Machine-learning estimates, not calculations

Crystal  Method  Remark  Work of separation [J/m²]
P63/m Nb3Se4(10-10) on R-3m CdCN2(01-12)  surrogate r2SCAN+rVV10  this method failed a lab check: work of separation  1.12
AlSb(110) covered by TaRu(101)  surrogate r2SCAN+rVV10  this method failed a lab check: work of separation  2.38
ZrB12(100) covered by MoP2(010)  surrogate r2SCAN+rVV10  -  2.08
Cu(100) covered by ScPd3(111)  surrogate r2SCAN+rVV10  -  3.32
CaAgAs(10-10) covered by MnPd(110)  surrogate r2SCAN+rVV10  this method failed a lab check: work of separation  2.17
P-62m Pd2Si(11-21) on P63/mmc BaNiO3(10-10)  surrogate r2SCAN+rVV10  this method failed a lab check: work of separation  1.2
MoP(10-10) covered by VIr3(110)  surrogate r2SCAN+rVV10  -  4.14
YN(100) covered by Pb(110)  surrogate r2SCAN+rVV10  this method failed a lab check: work of separation  0.85